Estimates from a network trained on simulations for possibly hypothetical materials (not simulated directly):

ML-DFT-r2SCAN run on amorphous Ti74Ta16Zr10 (remark: a learned potential made the glass) finished: density ρ = 6.78 g cm⁻³
ML-r2SCAN+rVV10 run on amorphous As8Te59Se33 (at.%) (remark: a learned potential made the glass) finished: density ρ = 5.29 g cm⁻³